Values estimated by a neural network.

When non-crystalline MgO-Al2O3-SiO2-TiO2 (18.3 mol% Al2O3, 16.6 mol% SiO2 and 15.4 mol% TiO2, balance MgO) is calculated with an ML model of a learned potential, the dens. is 3.0 g cm⁻³.